Estimates from a network trained on simulations for possibly hypothetical materials

## CaAl2ZrO6 (space group R3), Al vacancy
ML-HSE results
remark: further charges may be stable
transition level above valence band (+1/0): 1.21 eV

## Ba2MgSnSe5 (space group Cmc21), interstitial Se
ML-r²SCAN+rVV10 with HSE06 band edges results
remark: further charges may be stable
transition level above valence band (+1/0): 0.49 eV

## CdZnSe2 (space group Pna2_1), Se-on-Zn antisite
ML-DD-RSH-CAM results
remark: further charges may be stable
transition level above valence band (+1/0): 0.80 eV

## C10H8Br2CdN2 (space group Pban), N self-interstitial
ML-r²SCAN with HSE06 band edges results
remark: further charges may be stable
transition level above valence band (+1/0): 0.89 eV

## Bi2NiSiS6 (space group P1), Ni-on-Bi antisite
ML-HSE results
remark: further charges may be stable
transition level above valence band (+1/0): 0.01 eV

## ZnInAsTe (space group Pca21), Se on As's site
ML-DD-RSH-CAM results
remark: further charges may be stable
transition level above valence band (+1/0): 1.35 eV

## ZrGeTe4 (space group Cmc2_1), Br on the Te site
ML-r²SCAN+rVV10 with HSE06 band edges results
remark: further charges may be stable
transition level above valence band (+1/0): 0.72 eV

## aluminum antimonide (space group P6_3mc), Y on the Al site
ML-HSE results
remark: further charges may be stable
transition level above valence band (+1/0): 0.01 eV

## Gd(SH)3 (space group P63/m), S vacancy
ML-HSE results
remark: further charges may be stable
transition level above valence band (+1/0): 1.48 eV

## tetragonal double perovskite Sr2GaSbO6, P on the O site
ML-DD-RSH-CAM results
remark: further charges may be stable
transition level above valence band (+1/0): 3.51 eV

## Mg2ZnO3 (space group P-3m1), Al on the Zn site
ML-r²SCAN with HSE06 band edges results
remark: further charges may be stable
transition level above valence band (+1/0): 4.97 eV

## ScNbSe4 (space group P2/c), W on the Nb site
ML-HSE results
remark: further charges may be stable
transition level above valence band (+1/0): 0.59 eV

## alumina (space group R-3c), Y on the Al site
ML-PBE0 results
remark: further charges may be stable
transition level above valence band (+1/0): 1.08 eV

## YBS3O12 (space group C2/c), Zr on the Y site
ML-HSE results
remark: further charges may be stable
transition level above valence band (+1/0): 4.52 eV

## Zn2TeSe (space group I-42d), Ga on the Zn site
ML-HSE results
remark: further charges may be stable
transition level above valence band (+1/0): 2.16 eV

## iridium(III) selenide (space group Pbcn), Se self-interstitial
ML-HSE results
remark: further charges may be stable
transition level above valence band (+1/0): 0.48 eV

## MgZn2Se3 (space group Cc), Al on the Mg site
ML-HSE results
remark: further charges may be stable
transition level above valence band (+1/0): 2.81 eV

## NiAl2C2 (space group P-3m1), C on Al's site
ML-HSE results
remark: further charges may be stable
transition level above valence band (+1/0): 1.20 eV

## lead aluminate (space group Pna2_1), Al-on-O antisite
ML-r²SCAN with HSE06 band edges results
remark: further charges may be stable
transition level above valence band (+1/0): 3.21 eV

## TlYP2Se6 (space group P21), Zr on Y's site
ML-HSE results
remark: further charges may be stable
transition level above valence band (+1/0): 1.53 eV

## silicon carbide (space group F-43m), P on the C site
ML-r²SCAN with HSE06 band edges results
remark: further charges may be stable
transition level above valence band (+1/0): 2.22 eV

## Rb5BiMo4O16 (space group C2/c), Bi-on-Rb antisite
ML-r²SCAN with HSE06 band edges results
remark: further charges may be stable
transition level above valence band (+1/0): 3.85 eV

## LaYSb2Se6 (space group Pmn21), Zr on La's site
ML-r²SCAN+rVV10 with HSE06 band edges results
remark: further charges may be stable
transition level above valence band (+1/0): 1.13 eV

## CaSi2O5 (space group C2/c), Nb on Si's site
ML-HSE results
remark: further charges may be stable
transition level above valence band (+1/0): 3.85 eV